| Compound | Method | Mass density ρ_m [g cm⁻³] |
|---|---|---|
| Mg0.55Ti0.39Ta0.06O0.787N0.462 glass | an ML model of a learned potential | 4.1 |
| amorphous Al79Si13Y8 oxide | an ML model of a learned potential | 3.1 |
| 25.6Y2O3·49.6SiO2·17.3Sc2O3·7.5Al2O3 glass | an ML model of a learned potential | 3.8 |
| 54.4SiO2·18.3Y2O3·27.2SrO glass | an ML model of a learned potential | 3.8 |
| amorphous Mg16Te64Se20 | an ML model of a learned potential | 5.2 |
| Ge41Si10Se25S24 glass | an ML model of a learned potential | 3.7 |
| Ge32Te7S61 glass | an ML model of a learned potential | 2.8 |
| amorphous Al68Si32 oxynitride with 39% N | an ML model of a learned potential | 2.9 |
| Y13As17Te70 glass | an ML model of a learned potential | 5.5 |
| Si0.7Mg0.19Y0.11O0.952N0.535 glass | an ML model of a learned potential | 3.0 |
| amorphous As74Al22Y4 oxide | an ML model of a learned potential | 3.4 |
| 58.6Y2O3·13.8Sc2O3·22.4TiO2·5.2SiO2 glass | an ML model of a learned potential | 4.7 |
| 63SiO2·19.2Sc2O3·17.8Y2O3 glass | an ML model of a learned potential | 3.5 |
| La0.68Si0.24Al0.08O1.433N0.125 glass | an ML model of a learned potential | 5.3 |
| 64.2SiO2·25.8Ta2O5·10.1MgO glass | an ML model of a learned potential | 4.3 |
| Ti12Ge34As12Se42 glass | an ML model of a learned potential | 4.5 |
| 57.1SrO·33SiO2·9.9Sc2O3 glass | an ML model of a learned potential | 3.8 |
| 85.3SiO2·13.2MgO·1.5Ta2O5 glass | an ML model of a learned potential | 2.4 |
| amorphous Y41Al35Si24 oxynitride with 25% N | an ML model of a learned potential | 4.0 |
| amorphous As22Sb18S54Te6 | an ML model of a learned potential | 3.7 |
| Ge9Se91 glass | an ML model of a learned potential | 4.0 |
| amorphous As64Mg36 oxynitride with 40% N | an ML model of a learned potential | 3.8 |
| amorphous Ti65Ga21Ta14 oxide | an ML model of a learned potential | 4.9 |
| Si0.42La0.39Ta0.19O1.312N0.392 glass | an ML model of a learned potential | 5.4 |
| 77.3SiO2·22.7Sc2O3 glass | an ML model of a learned potential | 2.7 |
| 39.3Y2O3·51.9SiO2·8.9Al2O3 glass | an ML model of a learned potential | 4.0 |
| amorphous Mg57Y25Ta11Si7 oxide | an ML model of a learned potential | 4.5 |
| Te64S36 glass | an ML model of a learned potential | 4.9 |
| Ge25Si8Sb5Te18S44 glass | an ML model of a learned potential | 3.5 |
| amorphous Ta69Si31 oxynitride with 37% N | an ML model of a learned potential | 6.1 |
| amorphous Mg54S46 oxynitride with 12% N | an ML model of a learned potential | 3.1 |
| Si27As10Se63 glass | an ML model of a learned potential | 3.2 |